Q: What does ML-r2SCAN give for a (100) slab of molybdenum dioxide (C2/m)?
A: The work function is 4.72 eV.

Task: estimate the ML-r2SCAN result for Ga₅InSc (P4/mmm).
Answer: plasma frequency 6.54 eV

Q: What does an ML model of a learned potential give for amorphous Si48La34Y13Ti5 oxide?
A: The specific mass is 4.28 g cm⁻³.

Q: What does ML-r2SCAN+rVV10 give for Li₄Ba₃Te₃P₆ (P2₁/m)?
A: The estimated energy gap is 0.37 eV.